Machine-learned estimates follow: all values approximate what the named method would give, and none is a calculation or measurement. Some random noise has been added.

As for the Ag$_\text{Zn}$–Ni$_\text{i}$ pair in zinc-blende ZnS, the binding energy (positive if they attract) (between neutral defects) with ML-HSE comes out at 3.2 eV.
Checked the ML-HSE pairing energy for neutral defects (positive means attraction) for a complex of B in an interstitial position and H incorporated on the P sublattice in zinc-blende gallium phosphide (F-43m, cubic) and got about 4.3 eV.
The table lists the ML-HSE pair binding energy for neutral pair from neutral constituents (positive if bound) for a pair made of a substitutional Se impurity at the O site and a substitutional Bi impurity at the O site in zircon (ZrSiO₄) as 0.47 eV.
Checked the ML-HSE neutral complex binding energy for an added iron atom on top of the layer and an added chlorine atom on top of the layer in adjacent positions in the 1L MoSe2 lattice and got 2.79 eV.
Evaluating the pairing energy for neutral defects (positive = bound) for the Y-Mn pair (Y_Hf–Mn_i) in HfZrO4 (HZO) (Pc, alloy in an ordered configuration) with ML-HSE gives 5.11 eV.
The ML-HSE prediction for the binding energy (neutral defects, positive means attraction) of Ba on Sc's site next to interstitial N in cubic Sc2O3 (Ia-3) is about 1.2 eV.
The ML-HSE functional places the binding energy (positive if they attract) (between neutral defects) for Ni at an interstitial site complexed with Ni substituting for Cd in zincblende CdTe at about 0.8 eV.
As for Cd incorporated on the Al sublattice next to an Al vacancy defect (Cd_Al–Vac_Al) in zinc-blende AlAs (F-43m), the E_bind for neutral defects (positive if bound) with ML-HSE comes out at about 0.7 eV.
ML-HSE binding energy (positive if they attract) (between neutral defects) for S on O's site next to interstitial Fe in MgO (Fm-3m): about 1.0 eV.
Result for a vacancy–F defect pair (V(W)–F(i)) in 2H-tungsten diselenide (P63/mmc), ML-HSE level, pairing energy (positive means attraction) for neutral pair from neutral constituents: 1.34 eV.
The ML-HSE prediction for the association energy (> 0 is attractive) for neutral defects of a defect pair of a H dopant on an O site and a vanadium dopant on a Hf site in zircon-type HfSiO<sub>4</sub> is about 3.7 eV.
[ML-HSE] The complex binding energy for neutral pair from neutral constituents (positive if bound) for the (P_O + P_Ti) complex in rutile TiO2 is 2.93 eV.
Result for a complex of a manganese substitutional on zinc and the zinc self-interstitial (Mn_Zn–Zn_i) in zincblende ZnSe (F-43m), ML-HSE level, binding energy E_b (neutral defects, energy released on pairing): about 1.0 eV.
Q: What is the ML-HSE E<sub>bind</sub> (positive = bound) for neutral pair from neutral constituents for a defect pair of a Bi-for-In substitution and a Te-for-P substitution (Bi<sub>In</sub>–Te<sub>P</sub>) in zincblende InP? A: about 0.34 eV.
Result for the (Ag_Sr–C_O) defect complex in tetragonal SrTiO3, ML-HSE level, binding energy (positive if they attract) (between neutral defects): 0.3 eV.
The pair binding energy (> 0 is attractive) for neutral pair from neutral constituents obtained with ML-HSE for substitutional zinc on the yttrium site paired with tungsten in an interstitial position in cubic Y2O3 (Ia-3, #206) is 5.6 eV.
For the sodium-tellurium pair (Na_B–Te_As) in cubic AsB (F-43m), the complex binding energy (neutral pair from neutral constituents, energy released on pairing) at the ML-HSE level of theory is 2.58 eV.
We report the ML-HSE pair binding energy for neutral defects (> 0 is attractive) for a vacancy of Sr next to interstitial Nb in tetragonal SrTiO3 (I4/mcm) as 7.36 eV.
